Machine-learning estimates, not calculations

We ran surrogate r²SCAN+rVV10 on a Cu(001)/MgB-ended MgB2(10−14) stack (remark: this method has passed no lab check, and failed one on pairs that react) and found that its work of separation is 2.78 J/m².

When YZn(100) [Pm-3m] covered by Ti5Te4(100) [I4/m] is calculated with surrogate r²SCAN+rVV10, the work of separation is 1.5 J/m².

When Fm-3m LaS(100) on Cmcm TaB(010) is calculated with surrogate r²SCAN+rVV10, the work of separation is 2.26 J/m².

When Ba3SnO(100) [Pm-3m] covered by Au(110) [Fm-3m] is calculated with surrogate r²SCAN+rVV10, the work of separation is 1.95 J/m².

When GeSb2Te4(0001) [R-3m] covered by CoGa3(111) [P42/mnm] is calculated with surrogate r²SCAN+rVV10 (remark: this method failed a lab check: work of separation), the work of separation is 0.74 J/m².

When Ge(100) [Fd-3m] covered by LuPd(110) [Pm-3m] is calculated with surrogate r²SCAN+rVV10 (remark: this method failed a lab check: work of separation), the work of separation is 2.1 J/m².

We ran surrogate r²SCAN+rVV10 on P4/mmm BaNb7O9(001) on P63/mmc Li3P(0001) (remark: this method failed a lab check: work of separation) and found that its work of separation is 1.22 J/m².

When InGaAs2(100) [P-4m2] [zincblende (110)] covered by Sr3SiO(100) [Pnma] is calculated with surrogate r²SCAN+rVV10, the work of separation is 0.99 J/m².

When MoC(11-20) [P-6m2] covered by Pd3B(001) [Pnma] is calculated with surrogate r²SCAN+rVV10, the work of separation is 3.35 J/m².

When Fm-3m Pt(100) on R-3m RbYS2(0001) is calculated with surrogate r²SCAN+rVV10 (remark: this method failed a lab check: work of separation), the work of separation is 0.48 J/m².

When V3B2(201) [P4/mbm] covered by Y2C3(110) [I-43d] is calculated with surrogate r²SCAN+rVV10, the work of separation is 3.02 J/m².

When P63/mmc Re(0001) on Pm-3m ThTe(110) is calculated with surrogate r²SCAN+rVV10, the work of separation is 2.79 J/m².

When AgScSe2(10-12) [P-3m1] covered by Ca2Si(001) [Pnma] is calculated with surrogate r²SCAN+rVV10, the work of separation is 1.24 J/m².

We ran surrogate r²SCAN+rVV10 on CaGeN2(110) [I-42d] covered by PbTi3O7(100) [P21/m] and found that its work of separation is 1.39 J/m².

When Ti2GaC(0001) [P63/mmc] covered by Cr3C2(101) [Pnma] is calculated with surrogate r²SCAN+rVV10, the work of separation is 5.36 J/m².

We ran surrogate r²SCAN+rVV10 on IrSi(010) [Pnma] covered by Ta2C(01-11) [P-3m1] and found that its work of separation is 3.8 J/m².

When Pnma SrNbO3(010) on Pm-3m Pd3Sn(100) is calculated with surrogate r²SCAN+rVV10, the work of separation is 2.76 J/m².

When Pm-3m PrMg(110) on Pm-3n Nb3Ge(100) is calculated with surrogate r²SCAN+rVV10, the work of separation is 2.62 J/m².

We ran surrogate r²SCAN+rVV10 on PtSn2(110) [Fm-3m] covered by NiB(010) [Cmcm] and found that its work of separation is 1.87 J/m².

We ran surrogate r²SCAN+rVV10 on Pca21 ZrO2(100) on P42/mnm Bi2MgO6(100) and found that its work of separation is 1.53 J/m².

When Mg3Sb2(0001) [P-3m1] covered by TiSe2(0001) [P-3m1] is calculated with surrogate r²SCAN+rVV10 (remark: this method failed a lab check: work of separation), the work of separation is 0.74 J/m².

We ran surrogate r²SCAN+rVV10 on RbGeI3(110) [Pm-3m] covered by CuAu3(110) [Pm-3m] (remark: this method failed a lab check: work of separation) and found that its work of separation is 0.71 J/m².

When P213 CoSi(110) on F-43m GaSb(110) is calculated with surrogate r²SCAN+rVV10 (remark: this method failed a lab check: work of separation), the work of separation is 1.44 J/m².

When CsF(100) [Fm-3m] covered by ThN(100) [Fm-3m] is calculated with surrogate r²SCAN+rVV10 (remark: this method failed a lab check: work of separation), the work of separation is 0.68 J/m².

When Sr4As2O(001) [I4/mmm] covered by CdBr2(0001) [P63mc] [4H polytype] is calculated with surrogate r²SCAN+rVV10, the work of separation is 0.36 J/m².

We ran surrogate r²SCAN+rVV10 on LaZn(100) [Pm-3m] covered by PtSe2(0001) [P-3m1] and found that its work of separation is 1.97 J/m².

We ran surrogate r²SCAN+rVV10 on Ca3V2O8(100) [C2/m] covered by LaMg3(100) [Fm-3m] (remark: this method failed a lab check: work of separation) and found that its work of separation is 1.25 J/m².

We ran surrogate r²SCAN+rVV10 on Ti5Si3(10-10) [P63/mcm] covered by B13C2(01-12) [R-3m] and found that its work of separation is 4.68 J/m².

When ZrGe(001) [Pnma] covered by Pb(100) [Fm-3m] is calculated with surrogate r²SCAN+rVV10, the work of separation is 1.31 J/m².

When TaP(001) [I41md] covered by TbAs(100) [Fm-3m] is calculated with surrogate r²SCAN+rVV10, the work of separation is 2.59 J/m².

When MnTe(10-10) [P63/mmc] covered by Nb(100) [Im-3m] is calculated with surrogate r²SCAN+rVV10 (remark: this method failed a lab check: work of separation), the work of separation is 2 J/m².

When I4/mcm Zr2Ni(110) on P21/c La2Si2O7(001) is calculated with surrogate r²SCAN+rVV10 (remark: this method failed a lab check: work of separation), the work of separation is 1.88 J/m².